# ML estimates for real and hypothetical materials

With ML-HSE06+SOC, we obtain for the InxGa1−xSb (x = 0.1875)/In0.125Al0.4375Ga0.4375Sb interface on InAs(110) (remark: this method failed a lab check) a hole barrier from the first layer into the second of 0.20 eV. Calculations on cubic BaF2(111) grown on orthorhombic Ag2BaSnSe4(010) with ML-r2SCAN+rVV10 with HSE06 band edges yield a valence offset (film less substrate) of -4.80 eV. With ML-r2SCAN+rVV10, we obtain for the orthorhombic CrB(010)/orthorhombic CaTiO3(010) interface (remark: this method failed a lab check) a work of separation of 2.85 J/m². With ML-DFT-r2SCAN, we obtain for Zr2Rh12B7 [P-6] an energy of formation of -0.62 eV/atom. With ML-DFT-r2SCAN, we obtain for PrP2H5 [P1] a hole mass of 0.82 m_e. Calculations on V2ScK2RbO8 (0001) [P-3m1] with ML-DFT-r2SCAN yield an ionization energy of 6.16 eV. Calculations on Ga6Zn2MgSi3P12 [Pmn2_1] with ML-HSEsol yield an estimated band gap of 2.15 eV. With ML-DFT-r2SCAN, we obtain for Si at infinite dilution in Pd [I4/mmm] a heat of solution from its element of -1.92 eV. Calculations on a N atom occupying a P lattice site in ordered Sr0.5Ca0.5P [P-62m] (in the growth regime where the defect forms most readily) with ML-r2SCAN+rVV10 with HSE06 band edges (remark: further charges may be stable) yield a formation energy with Fermi level in mid gap of 2.00 eV. With ML-r2SCAN+rVV10, we obtain for AuCo8Se3Te4 [R-3m] a plasma frequency of 2.11 eV. Calculations on the polar orthorhombic ZrO2(110)/hexagonal Ru2B3(10-10) interface with ML-r2SCAN+rVV10 (remark: this method failed a lab check) yield a work of separation of 2.23 J/m². Calculations on Si at infinite dilution in Au [Fm-3m] with ML-DFT-r2SCAN yield a heat of solution from its element of 0.98 eV.